Neural-network predictions.

ML-r2SCAN meta-GGA run on HfZrVOs (P1) finished: Re ε_r at 633 nm wavelength = 4.1